Machine-learning estimates, not calculations

| Compound | Space group | System | Method | Remark | Result |
|---|---|---|---|---|---|
| monoclinic HfO2 | - | vacancy of O next to interstitial Mn | ML-HSE06 | shallow levels aren't counted | 0/-1 charge-state transition energy above the VBM 4.63 eV |
| bulk 2H-MoS2 | - | O-on-S substitution with Be on the Mo sublattice as its nearest neighbour | estimated HSE06 | shallow levels aren't counted | location of ε(-2/-3) above the valence band edge 1.12 eV |
| monoclinic ZrO2 | - | Ga_Zr-V_Zr pair | ML-HSE06 | shallow levels aren't counted | 0/-1 ionization level above the VBM 1.14 eV |
| 4H-SiC | - | Be_Si-Mn_C complex | ML-estimated HSE06 | shallow levels aren't counted | thermodynamic charge transition level (+1/0) from the valence band 1.25 eV |
| h-BN | - | La_B-Be_i pair | ML-estimated HSE06 | shallow levels aren't counted | +2/+1 level relative to the VBM 2.62 eV |
| α-quartz SiO2 | P3221 | complex of the Na interstitial and the Sc_Si substitutional defect at nearest-neighbour separation | estimated HSE06 | shallow levels aren't counted | transition level for +1/0 relative to the VBM 0.67 eV |
| alpha-Al2O3 | R-3c | Li substituting for Al with an empty Al lattice site as its nearest neighbour | estimated HSE06 | shallow levels aren't counted | transition level above valence band (-3/-4) 2.56 eV |
| rutile GeO2 | P42/mnm | one N atom in an interstitial position immediately neighbouring interstitial H | surrogate HSE06 | shallow levels aren't counted | position of the +2/+1 level above the VBM 1.42 eV |
| zinc-blende GaP | F-43m | Zr on Ga's site next to interstitial vanadium (V, which isn't a vacancy) | surrogate HSE06 | shallow levels aren't counted | acceptor ionization energy (-/0) 2.18 eV |
| anatase TiO2 | I41/amd | Li on Ti's site next to W on Ti's site | ML-estimated HSE06 | shallow levels aren't counted | thermodynamic +1/-1 level above the valence band 1.29 eV |
| bixbyite In2O3 | - | Re on the In site beside P replacing an In atom | ML-HSE06 | shallow levels aren't counted | +2/+1 ionization level above the VBM 2.42 eV |
| β-Ga2O3 | - | La on Ga's site next to Li on Ga's site | ML-predicted HSE06 | shallow levels aren't counted | transition level above valence band (0/-1) 1.81 eV |
| orthorhombic Si2N2O | - | single Te atom replacing N next to one F atom in place of a host O atom | ML-predicted HSE06 | shallow levels aren't counted | transition level above valence band (+2/0) 2.93 eV |
| rock-salt MgO | - | Ca on Mg's site next to interstitial N | estimated HSE06 | shallow levels aren't counted | +3/+2 thermodynamic level (from VBM) 0.35 eV |
| crystalline InGaZnO4, with Ga and Zn ordered in rows | - | Sc_In substitution next to a Ta_Zn substitution | ML-estimated HSE06 | shallow levels aren't counted | +2/+1 thermodynamic level (from VBM) 2.74 eV |
| wurtzite GaN | - | F on N's site next to Re on Ga's site | ML-predicted HSE06 | shallow levels aren't counted | +3/+2 level, VBM-referenced 1.13 eV |
| diamond cubic Si | Fd-3m | interstitial Cu next to interstitial Cu | ML-estimated HSE06 | shallow levels aren't counted | thermodynamic charge transition level (+1/0) from the valence band 0.67 eV |
| wurtzite AlN | - | Y on the Al sublattice directly beside an extra O atom between lattice sites | surrogate HSE06 | shallow levels aren't counted | (0/-2) level measured from the valence band maximum 3.01 eV |
| HfZrO4 | Pc | Cd_Hf-Cd_Hf complex, an ordered alloy | surrogate HSE06 | shallow levels aren't counted | transition level for -2/-4 relative to the VBM 1.68 eV |
| zinc-blende AlAs | - | Cl on As's site next to a vacancy of As | surrogate HSE06 | shallow levels aren't counted | +3/+1 level relative to the VBM 0.51 eV |
| romarchite (SnO) | - | B on Sn's site next to Lu on Sn's site | ML-predicted HSE06 | shallow levels aren't counted | location of ε(0/-1) above the valence band edge 0.61 eV |
| zinc-blende GaAs | - | W_Ga-Li_i pair | estimated HSE06 | shallow levels aren't counted | energy of the +2/+1 transition above the valence band top 0.66 eV |
| ZrSiO4 | I41/amd | As atom occupying a Zr site next to Ga in place of one Si atom | surrogate HSE06 | shallow levels aren't counted | 0/-2 charge-state transition energy above the VBM 4.05 eV |
| β-Si3N4 | - | Ga_Si-C_i pair | ML-estimated HSE06 | shallow levels aren't counted | thermodynamic charge transition level (0/-1) from the valence band 2.9 eV |
| zinc-blende ZnS | - | F on S's site next to Sr on Zn's site | ML-HSE06 | shallow levels aren't counted | +1/-1 level relative to the VBM 2.62 eV |
| cubic Y2O3 | - | nearest-neighbour configuration of a single S atom replacing O and substitutional Mg on the Y site | ML-predicted HSE06 | shallow levels aren't counted | ε(+1/-1) above the valence band maximum 2.18 eV |